Estimates, from a fitted model

For each compound: ML-estimated bulk modulus [GPa]; ML-estimated elastic modulus E [GPa]; ML-estimated coefficient of thermal expansion [10⁻⁶/K]
La5Mn2O12 134 147 9.9
EuHg3Se4 (Pm-3, cubic) 46.6 44.1 13.5
Bi2OBr 46.7 44.2 19.6
Al2Co0.19Fe2.81Si3 157 256 10.5
Nb2Tl4O11 145 128 7.8
Ca0.9Sr0.1AlH5 44.5 79 13.1
NaLaSi3O8 77 99 9.2
EuCrSb3 53 63 14.5
Sr2ZnAsN 58 88 13.4
Mg0.99Si0.01PdO3 170 224 8.6
Mg2Ag8TeS2O15 82 60 14.0
FeSnS 84 137 15.4
Au0.26Ni0.74Te2 57 69 14.2
CeNiAs2 (P4/nmm, tetragonal) 91 130 14.6
Ca2TiGeO6 178 266 10.9
Nb3BS3N4 93 132 7.6
EuNiPRu2 130 156 10.2
Li2Ga5AgO11 128 140 11.1
YB12Ru4 246 394 6.2
YO12 17.7 27.7 24.0
Ir0.76Ru0.24 (Fm-3m, cubic) 335 531 6.6
CrSnS3 46.2 63 11.8
TbCe4InO9 130 141 10.8
FeH6P2SO6 31.5 44.6 17.5
F3.7Sc0.3Zr0.4 27.6 46.7 17.3
Y3Mn2Ga6 89 141 14.1
Rb2Ce(PO4)2 47.3 64 14.1
barium chlorobromide 31.6 36.4 29.5
Ti2AlC0.89N0.11 145 271 8.3
Cr2AlC0.8Si0.2 151 244 11.7
ZrNb2O7 (Pa-3, cubic) 86 120 -4.4
RbMgPH2O5 44.5 68 18.8